Estimates, from a fitted model

For each compound: ML-estimated Debye temperature [K]; ML-estimated melting point [K]; ML-estimated highest optical phonon frequency [cm⁻¹]; ML-estimated formation enthalpy [eV/atom]
ordered YGe1.5Sn2.5: 239 990 196 -0.45
YTa2SiO: 341 2300 568 -1.44
AsMg2: 365 1500 293 -0.58
Ni3.125Hf0.0875Co0.0875Ge (nickel hafnium cobalt germanide): 429 1400 303 -0.32
HfTaMn: 286 2100 288 -0.14
Rb2P2Pt: 174 1100 508 -0.64
Er4In5S13 (erbium indium sulfide): 254 1400 341 -1.46
Ba0.85Ir3RhAs12 (barium iridium rhodium arsenide): 319 1600 308 -0.55